Within ML-r2SCAN, Al/La site exchange in LaMgAl3 (I4mm, tetragonal) (charge: 0) is found to have a swap energy ΔE_swap for two nearby atoms of 3.16 eV.
MnCdO3 (P21/m, monoclinic) was studied in ML-r2SCAN and r2SCAN+rVV10, where its electronic contribution to the dielectric constant equals 6.28.
Within ML-r2SCAN, a film of Mo3Be on HfO2 (remark: a learned potential made the glass) is found to have an unrelaxed work of adhesion of 2.82 J/m².
SrNb2S4 (Pbcm, orthorhombic) was studied in ML-r2SCAN+rVV10 (remark: without LO-TO splitting), where its highest Γ-point phonon frequency equals 434 cm^-1.
Within ML-r2SCAN+rVV10 with HSE06 band edges, Se vacancy in Si7SnGe4Se12 (P21) (in the growth that favours it most) (remark: further charges may be stable) is found to have an energy of defect formation with the Fermi level at the gap centre of 1.77 eV.
amorphous Al65H6N26Co3 at 1.759 g/cm³ was studied in ML-r2SCAN+rVV10 (remark: a learned potential made the glass), where its energy of formation from the elements equals -0.53 eV/atom.
Within ML-r2SCAN, LiCd4P3 (Cm, monoclinic) is found to have a heat of formation of -0.28 eV/atom.
Within ML-r2SCAN+rVV10, 1L GaSe contacted by Bi(01-12) is found to have a rigid work of separation of 0.28 J/m².
Within ML-r2SCAN, PbBiO3 (C2/m, monoclinic) is found to have a static ε_r of 40.9.
Within ML-r2SCAN, CaTa2Ag4Mo (I4/m, tetragonal) is found to have a ρ(300 K) of 33.4 μΩ-cm.
Within ML-r2SCAN+rVV10, the Ag9Hg3Bi3As2(100) surface (P-4b2, tetragonal) is found to have a workfunction of 4.46 eV.
CdAl2Ge2O6 (P-31m, trigonal) was studied in ML-HSE06 (remark: without LO-TO splitting), where its highest Γ-point phonon frequency equals 893 cm^-1.
Within ML-r2SCAN+rVV10, a-P13Te76S11 (remark: a learned potential made the glass) is found to have an energy of formation from the elements of 0.11 eV/atom.
Ca4SnGe3Ru4O24 (P1, triclinic) was studied in ML-r2SCAN, where its heat of formation equals -1.82 eV/atom.
rhombohedral CaCN2(11-20) contacted by tetragonal MnPd(001), lattice match 2 was studied in ML-r2SCAN+rVV10 with HSE06 band edges (remark: this method failed a lab check), where its n-type barrier height equals 2.07 eV.
Within ML-r2SCAN, Zr6NiSi2H10 (P-31m) is found to have a plasma energy of 2.33 eV.
Within ML-HSE06 + SOC, InxAl1−xAs (x = 0.8125)/InxGa1−xSb (x = 0.125), (001) orientation, at the in-plane lattice constant of InAs (remark: this method failed a lab check) is found to have a conduction band offset E_c(second layer) − E_c(first layer) of 0.60 eV.
Within ML-r2SCAN+rVV10 with HSE06 band edges, P63/mmc Nb2GaC(0001) on Fm-3m BaF2(111) (remark: this method failed a lab check) is found to have an n-type barrier height of 2.12 eV.
the V2FeRuSb2(100) surface (Pm, monoclinic) was studied in ML-r2SCAN, where its surface energy σ equals 1.80 J/m².
Within ML-r2SCAN, Cs4SbAlBi4 (Pnma, orthorhombic) is found to have an ion-clamped dielectric constant (r²SCAN) of 7.31.
Within ML-HSE06, LaHfTa3O11 (C2, monoclinic) is found to have an estimated energy gap of 5.09 eV.
the MgSiO3/GaN interface was studied in ML-r2SCAN with hybrid band edges (remark: a learned potential made the glass; this method failed a lab check), where its conduction-band offset ΔE_c (insulator relative to the semiconductor) equals 3.03 eV.
β-AlInxGa1−xO3 (x = 0.5)/β-(AlxGa1−x)2O3 (x = 0.75), (001) orientation, at the in-plane lattice constant of β-Ga2O3 was studied in an ML model of a dielectric-dependent hybrid + SOC (remark: this method failed a lab check), where its valence band offset E_v(first layer) − E_v(second layer) equals 0.35 eV.
Within ML-r2SCAN+rVV10, amorphous Ti63B23In14 oxide (remark: a learned potential made the glass) is found to have a density ρ of 3.97 g/cm³.
a-Ge12Sb25Se63 was studied in ML-r2SCAN+rVV10 (remark: a learned potential made the glass), where its density ρ equals 4.80 g/cm³.
β-Al0.25Ga1.75O3/β-In0.5Ga1.5O3 on β-Al0.5In0.25Ga1.25O3(001) was studied in an ML model of a dielectric-dependent hybrid + SOC (remark: this method failed a lab check), where its conduction band offset E_c(second layer) − E_c(first layer) equals -0.48 eV.
Mg/Ir site exchange in MgIr5P (P4/mmm, tetragonal) (charge: 0) was studied in ML-r2SCAN, where its swap energy ΔE_swap for two nearby atoms equals 1.35 eV.
a rhombohedral AgScO2(01-12)/orthorhombic GeS(100) junction was studied in ML-r2SCAN+rVV10 with HSE06 band edges, where its valence band offset E_v(film) − E_v(substrate) equals -1.57 eV.
Within ML-r2SCAN, Al/Ga site exchange in Tl3Ga2AlSe6 (I-4, tetragonal) (charge: 0) is found to have a swap energy ΔE_swap for two nearby atoms of -0.06 eV.
Within ML-r2SCAN, a neutral vacant copper site (VCu) in Ca3Al2Zn4Cu2Te10S (P-1, triclinic) (μ_Cu at the Cu-rich limit) is found to have a defect formation energy of 0.34 eV.
monolayer SnS2 on Sn(100) was studied in ML-r2SCAN+rVV10, where its rigid work of separation equals 0.45 J/m².
Ca7BeGe16O40 (Cm) was studied in ML-r2SCAN (remark: without LO-TO splitting), where its highest Γ-point phonon frequency equals 864 cm^-1.